# A fitted model's guesses

According to ML-DFT (r2SCAN), the neutral point defect V(Ta) in Ac3Ta3N8 (space group #127) (Ta-rich) has a ΔE_f of 8.34 eV.
According to ML-r2SCAN+rVV10, monolayer WSi2N4 on NbS2 has a rigid work of separation of 0.33 J/m².
At the ML-DFT (r2SCAN) level, GaN (000-1) covered by Zr2Rh shows an interface energy per unit area of -1.37 J/m².
According to ML-DFT (r2SCAN), Ba4AlSn3Ge3Pd8Au (space group #44) has an ω_p of 3.58 eV.
At the ML-r2SCAN+rVV10 level, Sc7NBr12 (space group #148) shows an estimated bandgap energy of 0.00 eV.
At the ML-DFT (r2SCAN) level, a (11-1)-oriented Ti10Ru9 surface (space group #15) shows a specific surface energy of 2.85 J/m².
At the ML-HSE06+SOC level, the interface of Ga0.625Al0.375P with Ga0.6875In0.3125As, coherently strained to (001)-oriented GaAs (remark: this method failed a lab check) shows a conduction-band offset (In0.3125Ga0.6875As minus Al0.375Ga0.625P) of -0.24 eV.
According to ML-r2SCAN+rVV10, CuZn (110) on PdSi (111) (remark: this method failed a lab check) has an interface separation energy of 2.56 J/m².